Estimates, from a fitted model

# ML-estimated second-order elastic constant C11 [gigapascals]; ML-estimated volume per atom [Å³]; ML-estimated Debye temperature θ_D [kelvins]; ML-estimated bulk modulus B [GPa]
Co3TeS6: 160 16.23 386 86
Cr0.8Fe0.2F3: 90 12.16 430 37.5
PbMg0.4P0.6O3 (Pm-3m, cubic): 130 13.44 329 78
NaGaS2: 77 22.3 265 36.0
Cs0.2H0.8GeI3 (Pm-3m): 25 35.5 118 12.0
V0.93Ni0.07: 240 13.56 406 172
Er0.4Mo0.6: 200 20.0 264 131
Sm0.4Rh0.6C0.99: 260 13.03 393 177
Ag0.86Ge0.14: 120 16.91 214 98
Rb5I3Br2: 27 45.7 118 12.5
TlCdI3: 28 36.6 110 17.2
F2: 6.3 15.15 157 4.01
Al0.26Zn0.05Fe2.46O4: 300 10.29 572 200
CeRu2Sn2: 170 20.9 234 109
Y0.75Sr0.25: 44 37.9 192 27.8
Sb3Al0.56In0.44: 67 29.1 206 40.9
Ti3Mn3Al2O12: 290 10.56 628 166